Estimated by a model fitted to DFT

P63/mmc TlInS2(0001) on top of Pnma GeSe(100)
functional: surrogate r²SCAN+rVV10
interfacial work of separation: 0.26 J/m2